Properties predicted by machine learning.

According to ML-rev-vdW-DF2, Na3Si5Sb2Se6S (space group R3, no. 146) has a formation energy from the elements of -0.5 eV/atom.

According to ML-r2SCAN+rVV10, In4Te3SeO2 (space group Cc, no. 9) has a formation energy from the elements of -0.9 eV/atom.

At the ML-DFT-r2SCAN level, Fe6Ga2B (space group P6_3mc, no. 186) shows a formation energy from the elements of -0.1 eV/atom.

According to ML-r2SCAN+rVV10, RbAgZrSe3 (space group Cmcm) has a formation energy from the elements of -1.2 eV/atom.

According to ML-r2SCAN+rVV10, ZrSnSe4 (space group P42nm) has a formation energy from the elements of -0.9 eV/atom.

At the ML-r2SCAN+U level, K2Ni2Si2O7 (space group P-31m, no. 162) shows a formation energy from the elements of -2.3 eV/atom.

At the ML-DFT-r2SCAN level, Sc4Cd2Au3 (space group P-3m1, no. 164) shows a formation energy from the elements of -0.6 eV/atom.

At the ML-DFT-r2SCAN level, Li2Fe2W3O12 (space group Pbcn, no. 60) shows a formation energy from the elements of -2.1 eV/atom.